Estimates, from a fitted model

For each compound: ML-estimated bandgap [electron volts]; ML-estimated Debye temperature [kelvins]; ML-estimated linear thermal expansion coefficient [×10⁻⁶ K⁻¹]; ML-estimated formation energy [eV per atom]; ML-estimated highest phonon frequency [cm^-1]
In0.122Ga0.878Sb0.8As0.2, 0.61, 270, 6.7, -0.23, 250
NaPrSb2O7, 3.88, 470, 9.8, -2.3, 820
DySeI, 2.85, 160, 16.1, -1.9, 200
silver praseodymium tin sulfide (AgPrSnS4), 1.65, 240, 12.1, -1.1, 340
aluminum indium lanthanum oxide (Al3In4LaO12), 4.22, 510, 8.5, -2.7, 780
lanthanum gallium oxide (La3Ga5O12), 4.25, 450, 8.3, -2.9, 770
Ba2Bi2S3O2, 1.75, 210, 16.0, -1.7, 570
anti-bixbyite Cd3N2, 0.46, 280, 14.0, 0.26, 490
ordered Rb2Se2.5Te0.5, 1.41, 160, 30.0, -0.9, 230
rubidium europium chloride (Rb3Eu3Cl10), 2.99, 180, 25.3, -2.6, 230
K2CdTe2O6, 4.00, 250, 22.7, -1.5, 710
Sn0.9Ge0.1Se2, 1.36, 170, 12.0, -0.40, 280
Cs2ZnSi3Te8 (P2_12_12_1, no. 19), 1.72, 140, 23.0, -0.54, 450
Na2HgSn2S6, 2.57, 180, 16.5, -0.70, 390
cesium sodium bismuth bromide (Cs2NaBiBr6), 2.63, 140, 33.7, -1.5, 180
potassium sodium fluoride (K0.2Na0.8F), 10.67, 440, 32.7, -3.0, 290
barium gadolinium potassium selenide (BaGdKSe3), 3.03, 200, 16.9, -2.1, 190
K4SrB2O6, 4.93, 330, 20.3, -2.5, 1300
cesium bismuth magnesium chloride (Cs4Bi2MgCl12) (R-3m, no. 166), 3.31, 160, 31.3, -1.8, 320
Zr0.8Ge0.2O2, 5.37, 530, 7.2, -3.4, 750
copper sodium selenide (Cu3NaSe2), 1.11, 210, 28.3, -0.48, 230
tin lead oxide (Sn1.03Pb1.97O4), 2.68, 250, 11.1, -1.5, 660
FeTi2O2(VO4)2, 1.79, 520, 5.6, -2.6, 910
copper silver iodide (Cu0.8Ag0.2I), 2.93, 150, 13.9, -0.34, 150